Machine-learning estimates for known or invented materials.

When glassy Zr71Ir29 is calculated with ML-r²SCAN (remark: a learned potential made the glass; the modulus is about 15% above a fully relaxed glass's), the modulus of elasticity in tension is 86 GPa. We ran ML-r2SCAN+rVV10 on amorphous In48Sn27Zn21Hf4 oxide (remark: a learned potential made the glass) and found that its modulus of elasticity in tension is 113 GPa. When Si10As58Se32 glass is calculated with ML-r2SCAN+rVV10 (remark: a learned potential made the glass), the modulus of elasticity in tension is 19.3 GPa. When (Al2O3)0.38(P2O5)0.273(SiO2)0.347 glass is calculated with ML-r2SCAN+rVV10 (remark: a learned potential made the glass), the modulus of elasticity in tension is 74 GPa. When (SiO2)0.42(CaO)0.33(SrO)0.25 glass is calculated with ML-r2SCAN+rVV10 (remark: a learned potential made the glass), the modulus of elasticity in tension is 68 GPa. When Hf46P54 glass (ρ = 2.710 g/cm³) is calculated with ML-r2SCAN+rVV10 (remark: a learned potential made the glass), the modulus of elasticity in tension is 149 GPa. When amorphous Ga70Ta30 oxynitride with 38% N is calculated with ML-r2SCAN+rVV10 (remark: a learned potential made the glass), the modulus of elasticity in tension is 120 GPa. We ran ML-r2SCAN+rVV10 on Hf6Te44Se50 glass (remark: a learned potential made the glass) and found that its modulus of elasticity in tension is 18.2 GPa. When Bi30Ge47As23 glass is calculated with ML-r2SCAN+rVV10 (remark: a learned potential made the glass), the modulus of elasticity in tension is 43.3 GPa. When (SiO2)0.835(Al2O3)0.055(B2O3)0.044(MgO)0.066 glass is calculated with ML-r2SCAN+rVV10 (remark: a learned potential made the glass), the modulus of elasticity in tension is 67 GPa. When Mg0.58Ti0.25Hf0.17O0.568N0.568 glass is calculated with ML-r2SCAN+rVV10 (remark: a learned potential made the glass), the modulus of elasticity in tension is 138 GPa. When Sn17Ge43Te23S17 glass is calculated with ML-r2SCAN+rVV10 (remark: a learned potential made the glass), the modulus of elasticity in tension is 37.9 GPa.